Estimated by a model fitted to DFT

Q: What does ML-predicted r2SCAN+rVV10 give for P213 CoSi(110) on Fd-3m YRh2(110)?
A: The ideal work of separation is 3.89 J m-2.

Q: What does ML-predicted r2SCAN+rVV10 give for cubic Co2MnSi(110)/cubic MgAl2O4(100) (remark: this method failed a lab check: work of separation)?
A: The ideal work of separation is 1.54 J m-2.

Q: What does ML-predicted r2SCAN+rVV10 give for cubic TmMg(110)/orthorhombic Ga(111)?
A: The ideal work of separation is 2.48 J m-2.

Task: estimate the ML-predicted r2SCAN+rVV10 result for cubic LaMg(110)/orthorhombic YScO3(001) (remark: this method failed a lab check: work of separation).
Answer: ideal work of separation 1.93 J m-2

Task: estimate the ML-predicted r2SCAN+rVV10 result for Fmmm Rb2P3(111) on Fd-3m ZnGa2O4(100).
Answer: ideal work of separation 1.06 J m-2

Task: estimate the ML-predicted r2SCAN+rVV10 result for tetragonal MoO2(001)/orthorhombic AlGaN2(010) [wurtzite (10-10)] (remark: this method failed a lab check: work of separation).
Answer: ideal work of separation 2.29 J m-2

Q: What does ML-predicted r2SCAN+rVV10 give for P-6m2 LiPd(10-11) on Pn-3m Ag2O(110) (remark: this method failed a lab check: work of separation)?
A: The ideal work of separation is 2.51 J m-2.

Task: estimate the ML-predicted r2SCAN+rVV10 result for cubic Na(110)/cubic YMg(110).
Answer: ideal work of separation 0.83 J m-2

Q: What does ML-predicted r2SCAN+rVV10 give for CoAl(110) deposited on SiO2(111) (α-cristobalite structure) (remark: this method failed a lab check: a work of adhesion's change between two substrates)?
A: The ideal work of separation is 1 J m-2.

Q: What does ML-predicted r2SCAN+rVV10 give for cubic SnTe(111)/cubic ZnTe(111)B?
A: The ideal work of separation is 0.6 J m-2.

Q: What does ML-predicted r2SCAN+rVV10 give for Fm-3m Yb(100) on R-3m SrZrN2(10-14) (remark: this method failed a lab check: work of separation)?
A: The ideal work of separation is 1.05 J m-2.

Q: What does ML-predicted r2SCAN+rVV10 give for cubic ThTe(111)/cubic TaIr3(111)?
A: The ideal work of separation is 3.79 J m-2.

Task: estimate the ML-predicted r2SCAN+rVV10 result for monoclinic TaS3(10-2)/cubic Mo3Ge(100).
Answer: ideal work of separation 2.34 J m-2

Q: What does ML-predicted r2SCAN+rVV10 give for tetragonal Ca4Bi2O(001)/tetragonal NiF2(100)?
A: The ideal work of separation is 1.02 J m-2.

Q: What does ML-predicted r2SCAN+rVV10 give for Pnma Ni2Si(100) on Pm-3n V3Sb(110)?
A: The ideal work of separation is 5.18 J m-2.

Task: estimate the ML-predicted r2SCAN+rVV10 result for orthorhombic ScSi(010)/cubic CaF2(110) (remark: this method failed a lab check: work of separation).
Answer: ideal work of separation 1.23 J m-2

Q: What does ML-predicted r2SCAN+rVV10 give for tetragonal Ni3P(100)/cubic CoSi(100)?
A: The ideal work of separation is 3.61 J m-2.

Q: What does ML-predicted r2SCAN+rVV10 give for P63/mmc Tb(10-10) on Fd-3m HfMo2(100)?
A: The ideal work of separation is 3.78 J m-2.

Q: What does ML-predicted r2SCAN+rVV10 give for P63mc MoN(10-11) on Fm-3m Ag(100)?
A: The ideal work of separation is 2.02 J m-2.

Task: estimate the ML-predicted r2SCAN+rVV10 result for tetragonal K2PdCl4(001)/cubic ZnAl2S4(100).
Answer: ideal work of separation 0.3 J m-2

Task: estimate the ML-predicted r2SCAN+rVV10 result for cubic YZn(110)/rhombohedral GeTe(11-20) (remark: this method failed a lab check: work of separation).
Answer: ideal work of separation 1.89 J m-2

Task: estimate the ML-predicted r2SCAN+rVV10 result for cubic HfC(100)/tetragonal Ir3Si(101).
Answer: ideal work of separation 3.37 J m-2

Task: estimate the ML-predicted r2SCAN+rVV10 result for orthorhombic W2C(101)/tetragonal AlInAs2(100) [zincblende (110)] (remark: this method failed a lab check: work of separation).
Answer: ideal work of separation 2.68 J m-2

Task: estimate the ML-predicted r2SCAN+rVV10 result for orthorhombic Ru5Si3(010)/monoclinic Ga2Se3(010) (remark: this method failed a lab check: work of separation).
Answer: ideal work of separation 2.28 J m-2

Task: estimate the ML-predicted r2SCAN+rVV10 result for tetragonal SrS2(112)/orthorhombic SrZrO3(010).
Answer: ideal work of separation 1.15 J m-2

Q: What does ML-predicted r2SCAN+rVV10 give for orthorhombic PdSi(011)/monoclinic NbSb2(20-1)?
A: The ideal work of separation is 1.62 J m-2.

Q: What does ML-predicted r2SCAN+rVV10 give for tetragonal NbPd3(101)/cubic ZnS(110) (remark: this method failed a lab check: work of separation)?
A: The ideal work of separation is 2 J m-2.

Task: estimate the ML-predicted r2SCAN+rVV10 result for P4/nmm TaMoN(001) on Pm-3n Mo3Ge(100).
Answer: ideal work of separation 2.5 J m-2

Task: estimate the ML-predicted r2SCAN+rVV10 result for I4/mmm MoSi2(101) on R-3m CuRhO2(01-12) (remark: this method failed a lab check: work of separation).
Answer: ideal work of separation 2.61 J m-2

Q: What does ML-predicted r2SCAN+rVV10 give for monoclinic Cu2SnS3(010)/cubic CsBr(110)?
A: The ideal work of separation is 0.43 J m-2.

Q: What does ML-predicted r2SCAN+rVV10 give for orthorhombic CoB(110)/hexagonal Zr(0001)?
A: The ideal work of separation is 4.8 J m-2.

Task: estimate the ML-predicted r2SCAN+rVV10 result for Fm-3m Pt(100) on Im-3m Fe(110).
Answer: ideal work of separation 5.39 J m-2